# Values estimated by a neural network for known or invented materials (not first-principles results)

## calcium molybdate (CaMoO$_4$) [I4$_1$/a], (101)-oriented surface, from the bulk band edges
ML-HSE06 results
ionisation energy: 7.29 eV

## CaSi$_2$O$_5$(100) [C2/c], from the bulk band edges
ML-r2SCAN results
ionisation energy: 6.98 eV

## lithium orthoantimonate (Li$_3$SbO$_4$) [P2/c], (010)-oriented surface, from the bulk band edges
ML-r2SCAN results
ionisation energy: 6.85 eV

## BaSnO3 [C2/c], (110) surface, from the bulk band edges
ML-r2SCAN results
ionisation energy: 5.80 eV

## lead aluminate (PbAl$_2$O$_4$) [P1], (001)-oriented surface, from the bulk band edges
ML-HSE06 results
ionisation energy: 7.31 eV

## SnHgS(122) [Pmn2$_1$], from the bulk band edges
ML-r2SCAN+rVV10 results
ionisation energy: 4.72 eV

## InBa$_2$SbTe$_5$(010) [Cmc2$_1$], from the bulk band edges
ML-r2SCAN+rVV10 results
ionisation energy: 5.32 eV

## SrCuNd$_3$S$_7$(11$\bar{2}$0) [P6$_3$], from the bulk band edges
ML-HSE06 results
remark: 4f levels left out
ionisation energy: 4.49 eV

## C$_{14}$H$_8$InP$_5$(012) [P$\bar{1}$], from the bulk band edges
ML-HSE06 results
ionisation energy: 5.67 eV

## CaNaB$_5$O$_9$(101) [P2$_1$/c], from the bulk band edges
ML-HSE06 results
ionisation energy: 8.16 eV

## SnCaSiO$_5$(001) [C2/c], from the bulk band edges
ML-r2SCAN results
ionisation energy: 7.28 eV

## MnGa2O4 [Fd-3m], (111) surface, from the bulk band edges
ML-r2SCAN+U results
ionisation energy: 4.35 eV

## LiCoPO$_5$H($\bar{1}$12) [P$\bar{1}$], from the bulk band edges
ML-HSE06 results
ionisation energy: 8.27 eV

## Ca$_3$Cs$_2$I$_8$(010) [C2/m], from the bulk band edges
ML-r2SCAN+rVV10 results
ionisation energy: 6.32 eV

## Ti$_2$SiNi$_6$O$_{12}$(311) [P2$_1$2$_1$2$_1$], from the bulk band edges
ML-HSE06 results
ionisation energy: 6.93 eV

## ScCoMn$_3$O$_6$(11$\bar{1}$) [C2/c], from the bulk band edges
ML-r2SCAN+U results
ionisation energy: 4.37 eV